Estimates from a network trained on simulations (not first-principles results).

Formula & Functional & Result \\
\hline
GaAsSb (Sb fraction 0.6875)/In$_{0.9375}$Ga$_{0.0625}$As$_{0.3125}$P$_{0.6875}$, pseudomorphic on In$_{0.5}$Ga$_{0.5}$P(001) & ML-HSE06+SOC & predicted band gap E$_g$ of In$_{0.9375}$Ga$_{0.0625}$As$_{0.3125}$P$_{0.6875}$ 1.09 eV \\
SiGe (Ge fraction 0.84375)/InAlP (In fraction 0.5), pseudomorphic on Si$_{0.3125}$Ge$_{0.6875}$(001) & ML-HSE06+SOC & predicted band gap E$_g$ of In$_{0.5}$Al$_{0.5}$P 2.07 eV \\
Al0.6875Ga0.3125As0.5P0.5/In0.8125Al0.1875As on GaAs0.25P0.75(001) & ML-HSE06+SOC & predicted band gap E$_g$ of In$_{0.8125}$Al$_{0.1875}$As 0.70 eV \\
In$_{0.0625}$Al$_{0.625}$Ga$_{0.3125}$P/Al$_{0.375}$Ga$_{0.625}$As$_{0.0625}$P$_{0.9375}$, pseudomorphic on GaP(001) & ML-HSE06+SOC & predicted band gap E$_g$ of Al$_{0.375}$Ga$_{0.625}$As$_{0.0625}$P$_{0.9375}$ 2.14 eV \\
Al$_{0.6875}$Ga$_{0.3125}$As$_{0.5}$P$_{0.5}$/AlGaP (Al fraction 0.3125), pseudomorphic on In$_{0.125}$Ga$_{0.875}$P(001) & ML-HSE06+SOC & predicted band gap E$_g$ of Al$_{0.3125}$Ga$_{0.6875}$P 2.14 eV \\
AlGaN (Al fraction 0.1875)/In$_{0.25}$Al$_{0.3125}$Ga$_{0.4375}$N, pseudomorphic on GaN(0001) & ML-HSE06+SOC & predicted band gap E$_g$ of In$_{0.25}$Al$_{0.3125}$Ga$_{0.4375}$N 2.89 eV \\
In$_{0.25}$Ga$_{0.75}$As$_{0.25}$Sb$_{0.75}$/Al$_{0.875}$Ga$_{0.125}$As$_{0.4375}$Sb$_{0.5625}$, pseudomorphic on InAs(001) & ML-HSE06+SOC & predicted band gap E$_g$ of Al$_{0.875}$Ga$_{0.125}$As$_{0.4375}$Sb$_{0.5625}$ 1.33 eV \\
GaP/InGaAs (In fraction 0.0625), pseudomorphic on GaAs$_{0.9375}$Sb$_{0.0625}$(001) & ML-HSE06+SOC & predicted band gap E$_g$ of In$_{0.0625}$Ga$_{0.9375}$As 1.15 eV \\
InAs/In$_{0.1875}$Al$_{0.75}$Ga$_{0.0625}$As, pseudomorphic on InP(001) & ML-HSE06+SOC & predicted band gap E$_g$ of In$_{0.1875}$Al$_{0.75}$Ga$_{0.0625}$As 1.72 eV \\
InGaP (In fraction 0.8125)/InAsSb (Sb fraction 0.5), pseudomorphic on InAs(001) & ML-HSE06+SOC & predicted band gap E$_g$ of InAs$_{0.5}$Sb$_{0.5}$ 0.125 eV \\
Zn$_{0.1875}$Cd$_{0.8125}$Se$_{0.5625}$Te$_{0.4375}$/In$_{0.25}$Ga$_{0.75}$As$_{0.75}$P$_{0.25}$, pseudomorphic on GaSb(001) & ML-HSE06+SOC & predicted band gap E$_g$ of In$_{0.25}$Ga$_{0.75}$As$_{0.75}$P$_{0.25}$ 0.346 eV \\
Si/Si0.21875Ge0.78125 on Si0.78125Ge0.21875(001) & ML-HSE06+SOC & predicted band gap E$_g$ of Si$_{0.21875}$Ge$_{0.78125}$ 0.69 eV \\
In0.4375Ga0.5625P/In0.375Al0.625As0.875Sb0.125 on Al0.9375Ga0.0625As(001) & ML-HSE06+SOC & predicted band gap E$_g$ of In$_{0.375}$Al$_{0.625}$As$_{0.875}$Sb$_{0.125}$ 1.42 eV \\
In0.5Al0.4375Ga0.0625As0.875Sb0.125/Al0.375Ga0.625Sb on In0.875Al0.125As(001) & ML-HSE06+SOC & predicted band gap E$_g$ of Al$_{0.375}$Ga$_{0.625}$Sb 1.05 eV \\
AlAsSb (Sb fraction 0.4375)/AlPSb (Sb fraction 0.625), pseudomorphic on AlAs(001) & ML-HSE06+SOC & predicted band gap E$_g$ of AlP$_{0.375}$Sb$_{0.625}$ 1.04 eV \\
ZnCdSe (Zn fraction 0.3125)/AlSb, pseudomorphic on InP(001) & ML-HSE06+SOC & predicted band gap E$_g$ of AlSb 1.10 eV \\